Rough figures, taken from calculations and perturbed at random

We ran approximate HSE06 on C on O's site next to Ca on Hf's site in monoclinic HfO2 (space group P21/c) and found that its transition level above valence band (0/-1) is 3.81 eV.

When the V_O–V_Al complex in α-Al2O3 is calculated with approximate HSE06, the transition level above valence band (+1/0) is 1.21 eV.

When the Sn_Ga–Li_Ga complex in monoclinic Ga2O3 is calculated with approximate HSE06, the transition level above valence band (0/-1) is 0.69 eV.

We ran approximate HSE06 on a Ba_Zr center in m-ZrO2 (remark: the host may rearrange around Ba_Zr(0)) and found that its transition level above valence band (0/-2) is 1.12 eV.